# Neural-network predictions for materials that may not exist

crystal & space group & system & theory & remark & result \\
\hline
amorphous gallium-silicon-tellurium (10 at.% Ga, 54 at.% Si and 36 at.% Te) & - & - & ML-r2SCAN+rVV10 & a learned potential made the glass & Young's modulus 46 GPa \\
Ga₅Ge₅As₆N₆ & P-1 & - & ML-DFT-r2SCAN & - & bulk modulus 87 GPa \\
La₂DyY₃N₆ & C222 & iron substituting for dysprosium & ML-DD-RSH-CAM & further charges may be stable; 4f levels left out & transition level above valence band (0/-1) 0.7 eV \\
tin dioxide (SnO₂) & Fm-3m & oxygen diffusion via vacancies, ion charge: -2, path: the easiest & ML-r2SCAN on a learned potential's paths & - & migration barrier 0.9 eV \\
Sr₂PtIn & Amm2 & - & ML-DFT-r2SCAN & - & shear modulus 16 GPa \\
GaSb (100) [F-43m] deposited on Zn₂SnO₄ (001) [Imma] [spinel (100)] & - & - & ML-r2SCAN+rVV10 with HSE06 band edges & - & valence offset (film less substrate) 2.9 eV \\
CsAg₃Se₂ & C2/m & - & ML-r2SCANh & - & energy of formation -0.6 eV per atom \\
Ni(111) on InTaO4(−111) (wolframite structure) & - & - & ML-r2SCAN+rVV10 with HSE06 band edges & - & electron barrier 2.1 eV \\
Fr₂LiCaF₆ & Fm-3m & - & ML-DFT-HSE06 & - & predicted band gap 0.0 eV \\
Al0.1875Ga0.8125As/In0.625Ga0.375As0.4375Sb0.5625 on InP(110) & - & - & ML-HSE06 + SOC & this method failed a lab check & hole barrier from the first layer into the second -0.7 eV \\
TiMo₆Te₈ & P1 & - & ML-DFT-r2SCAN & - & predicted band gap 0.0 eV \\
BaTm₂Se₄(121) slab & Pnma & from the bulk band edges & ML-DFT-HSE06 & 4f levels left out & ionization potential 5.6 eV \\